Hf(CN2)2 in R-3 was studied in ML-r2SCAN, where its rigidity modulus equals 15.7 GPa. monoclinic AsB7O12 in P21/c was studied in ML-r2SCAN, where its rigidity modulus equals 13.4 GPa. Within ML-r2SCAN, orthorhombic AgAu3La2RhY in Amm2 is found to have a rigidity modulus of 25.5 GPa. Within ML-r²SCAN+rVV10, monoclinic C15H18O3 in C2 is found to have a rigidity modulus of 5.8 GPa. Within ML-r²SCAN+U, triclinic Cu8Ir8LiO48Sr15 in P1 is found to have a rigidity modulus of 53 GPa. Within ML-r²SCAN+rVV10, Ni5SbS2 in I4/mmm is found to have a rigidity modulus of 34.2 GPa. monoclinic Ga14N16ReSi in Cm was studied in ML-r2SCAN, where its rigidity modulus equals 107 GPa. Within ML-r2SCAN, orthorhombic FeRu2Ta14Zn7 in Pnma is found to have a rigidity modulus of 80 GPa. Within ML-r2SCAN, Ni5Si3 in P63/mcm is found to have a rigidity modulus of 66 GPa. tetragonal Ge3P6Sb6Sr4Zn3 in I-42d was studied in ML-r²SCAN+rVV10, where its rigidity modulus equals 27.8 GPa. orthorhombic CoFe2MoP2 in Pmn21 was studied in ML-r2SCAN, where its rigidity modulus equals 113 GPa. Within ML-r²SCAN+U, tetragonal Li3O4Si in I4/mmm is found to have a rigidity modulus of 71 GPa.